Surrogate-model predictions

Within ML-predicted HSE06, the Al monovacancy paired with Na on the Al sublattice at nearest-neighbour distance in wurtzite AlN (remark: shallow levels aren't counted) is found to have a (-2/-3) level measured from the valence band maximum of 2.96 eV.

Within ML-estimated HSE06, a vacancy of Ga next to interstitial C in monoclinic Ga2O3 is found to have a defect-pair binding energy for v_Ga(-1) + C_i(+2) → v_Ga–C_i(+1) of 4.18 eV.

Within ML-estimated HSE06, the nearest-neighbour configuration of a single Na atom replacing Si and C at a site normally held by N in β-Si3N4 is found to have a charge-neutral pair binding energy of 2.69 eV.

Within ML-HSE06, tellurium on the nitrogen site beside substitutional boron on the silicon sublattice in orthorhombic Si2N2O (remark: shallow levels aren't counted) is found to have a thermodynamic +1/0 level above the valence band of 1.5 eV.

Co(i)(0) in CaF2 (fluorite-type) was studied in ML-HSE06, where its migration barrier equals 1.05 eV.

Within surrogate r2SCAN, the interstitial Ag atom in the +1 charge state in GaN (P63mc) (wurtzite) is found to have an activation energy for migration of 0.75 eV.

Within ML-estimated HSE06, the La_Zr-P_Zr pair in monoclinic ZrO2 is found to have a reaction energy gain for La_Zr(-1) + P_Zr(+1) → La_Zr–P_Zr(0) of 0.85 eV.

Within ML-HSE06, a F_i interstitial beside Y replacing an Al atom in α-Al2O3 (R-3c) is found to have a binding energy associated with Y_Al(0) + F_i(+1) → Y_Al–F_i(+1) of 0.74 eV.

He(i) in charge state 0 in AlAs (F-43m) (zinc-blende) was studied in surrogate HSE06, where its long-range migration barrier equals 0.81 eV.

Within ML-HSE06, interstitially diffusing Ru carrying total charge +3 in polar orthorhombic HfO2 is found to have an energy barrier for diffusion (excluding formation) of 3.34 eV.

The La_Zr-Fe_i pair in HfZrO4 (Pc) (an ordered alloy) was studied in ML-estimated HSE06 (remark: shallow levels aren't counted), where its transition level above valence band (+2/+1) equals 1.99 eV.

A nearest-neighbor pair of a C_i interstitial and a P vacancy in zinc-blende GaP was studied in ML-HSE06 (remark: shallow levels aren't counted), where its +2/+1 ionization level above the VBM equals 0.01 eV.